| Compound | Symmetry | Functional | Direct absorption at 589 nm [per μm] |
|---|---|---|---|
| monoclinic Mo2CoSb2O10 | C2/c, #15 | ML-r2SCAN+U shifted to the HSE06 gap | 0.0 |
| orthorhombic WCuBa2O6 | Cmc21, #36 | ML-r2SCAN+U shifted to the HSE06 gap | 0.0 |
| Na3TlCl4 | C2 | ML-r2SCAN+rVV10 shifted to the HSE06 gap | 0.0 |
| tetragonal ordered Mg0.5Zn0.5GeAs2 | I-4, #82 | ML-r2SCAN shifted to the HSE06 gap | 9.3 |
| monoclinic CeLiRbS3 | P21/m, #11 | ML-r2SCAN+rVV10 shifted to the HSE06 gap | 0.0 |
| tetragonal ZnCa3S4 | P4/mmm, #123 | ML-r2SCAN shifted to the HSE06 gap | 0.0 |
| NaLiY2Br8 | Cmmm | ML-r2SCAN+rVV10 shifted to the HSE06 gap | 0.0 |
| triclinic TiMg4N4 | P-1, #2 | ML-r2SCAN shifted to the HSE06 gap | 0.0 |
| tetragonal CaCs2H4 | I4/mmm, #139 | ML-r2SCAN shifted to the HSE06 gap | 0.0 |
| C2H6O6Sn | P212121 | ML-r2SCAN+rVV10 shifted to the HSE06 gap | 0.0 |
| triclinic Fe4V3Mn3P10O40 | P1, #1 | ML-r2SCAN+U shifted to the HSE06 gap | 2.0 |
| monoclinic Ta4Mg2Ba3N10 | C2/m, #12 | ML-r2SCAN shifted to the HSE06 gap | 0.1 |
| Li2TiS3 | C2/c | ML-r2SCAN shifted to the HSE06 gap | 13.5 |
| Ca2Tb2Mn4O11 | Ibam | ML-r2SCAN+U shifted to the HSE06 gap | 0.0 |
| trigonal Ag3Tl2LiB6Cl24 | P-3m1, #164 | ML-r2SCAN shifted to the HSE06 gap | 0.0 |
| triclinic AlAsP | P1, #1 | ML-r2SCAN+rVV10 shifted to the HSE06 gap | 0.5 |
| cubic NbSr6O8 | Fm-3m, #225 | ML-r2SCAN shifted to the HSE06 gap | 1.0 |
| trigonal YGdCF2 | P3m1, #156 | ML-r2SCAN shifted to the HSE06 gap | 7.6 |
| Pr4Al2O9 | P21/c | ML-r2SCAN shifted to the HSE06 gap | 0.0 |
| Cu2P2O7 | Fdd2 | ML-r2SCAN shifted to the HSE06 gap | 0.0 |
| monoclinic PbN2Br2 | C2/m, #12 | ML-r2SCAN+rVV10 shifted to the HSE06 gap | 0.0 |
| monoclinic CsAsP2O7 | C2, #5 | ML-r2SCAN shifted to the HSE06 gap | 0.0 |
| rhombohedral RhAg2KCl6 | R-3, #148 | ML-r2SCAN+rVV10 shifted to the HSE06 gap | 0.0 |
| rhombohedral Ga2CaAs2O7 | R32, #155 | ML-r2SCAN shifted to the HSE06 gap | 0.0 |
| tetragonal Cr3KSe5 | P42/m, #84 | ML-r2SCAN shifted to the HSE06 gap | 19.2 |
| monoclinic HfMnCa2O6 | C2/c, #15 | ML-r2SCAN+U shifted to the HSE06 gap | 0.0 |
| triclinic FeYGeO5 | P-1, #2 | ML-r2SCAN+U shifted to the HSE06 gap | 0.0 |
| monoclinic Ga2PtBr4Cl4 | C2/m, #12 | ML-r2SCAN+U+rVV10 shifted to the HSE06 gap | 0.0 |
| K2Sb4O11 | R-3m | ML-r2SCAN shifted to the HSE06 gap | 0.0 |
| Cs2Li3InAg2H6 | Pnma | ML-r2SCAN shifted to the HSE06 gap | 1.2 |
| IrCd2MnO6 | R3 | ML-r2SCAN+U shifted to the HSE06 gap | 37.0 |
| trigonal RbTl3Se2O6 | P-3, #147 | ML-r2SCAN shifted to the HSE06 gap | 0.0 |